Output of a DFT surrogate for possibly hypothetical materials (not calculations)

Within ML-r²SCAN+rVV10, MgSb₄Te₇ (No. 164) (remark: without LO-TO splitting) is found to have a highest phonon wavenumber at q = 0 (without LO–TO splitting) of 225 cm^-1.

Within ML-r2SCAN, CaMg2CrP4 (Pmn21) (remark: without LO-TO splitting) is found to have a highest phonon wavenumber at q = 0 (without LO–TO splitting) of 426 cm^-1.

Within ML-r2SCAN, Be₂H₇Li₂Rb (No. 1) (remark: without LO-TO splitting) is found to have a highest phonon wavenumber at q = 0 (without LO–TO splitting) of 1931 cm^-1.

C₁₄Cl₈N₁₇Ni₇Rb₇Ta₂ (No. 146) was studied in ML-r2SCAN (remark: without LO-TO splitting), where its highest phonon wavenumber at q = 0 (without LO–TO splitting) equals 2278 cm^-1.

Ag₂FeKO₃ (No. 62) was studied in ML-r²SCAN+U (remark: without LO-TO splitting), where its highest phonon wavenumber at q = 0 (without LO–TO splitting) equals 683 cm^-1.

Within ML-r2SCAN, F₅Fr₂Sc (No. 123) (remark: without LO-TO splitting) is found to have a highest phonon wavenumber at q = 0 (without LO–TO splitting) of 522 cm^-1.

Within ML-r²SCANh, Sr8HfTi7O24 (I4mm) (remark: without LO-TO splitting) is found to have a highest phonon wavenumber at q = 0 (without LO–TO splitting) of 854 cm^-1.

alpha-O₄SiTh was studied in ML-HSE06 (remark: without LO-TO splitting), where its highest phonon wavenumber at q = 0 (without LO–TO splitting) equals 965 cm^-1.

B₃DyO₆ (No. 15) was studied in ML-r2SCAN (remark: without LO-TO splitting), where its highest phonon wavenumber at q = 0 (without LO–TO splitting) equals 1456 cm^-1.

Lu₂Te₃ (No. 70) was studied in ML-r²SCAN+rVV10 (remark: without LO-TO splitting), where its highest phonon wavenumber at q = 0 (without LO–TO splitting) equals 166 cm^-1.

C6H12N2O5S (P-1) was studied in ML-r²SCAN+rVV10 (remark: without LO-TO splitting), where its highest phonon wavenumber at q = 0 (without LO–TO splitting) equals 3442 cm^-1.

Within ML-r2SCAN, B₆Ra₂₁Sc₂ (No. 225) (remark: without LO-TO splitting) is found to have a highest phonon wavenumber at q = 0 (without LO–TO splitting) of 372 cm^-1.

Within ML-r²SCAN+U+rVV10, H₂₂C₂₃S₃N₁₂O₅ (No. 81) (remark: without LO-TO splitting) is found to have a highest phonon wavenumber at q = 0 (without LO–TO splitting) of 3477 cm^-1.

GaMg₂Ru (No. 194) was studied in ML-r2SCAN (remark: without LO-TO splitting), where its highest phonon wavenumber at q = 0 (without LO–TO splitting) equals 309 cm^-1.

NbNiO₃ (No. 62) was studied in ML-r2SCAN (remark: without LO-TO splitting), where its highest phonon wavenumber at q = 0 (without LO–TO splitting) equals 730 cm^-1.

Within ML-r2SCAN, Ba3Sr3ThO8 (Pbcn) (remark: without LO-TO splitting) is found to have a highest phonon wavenumber at q = 0 (without LO–TO splitting) of 543 cm^-1.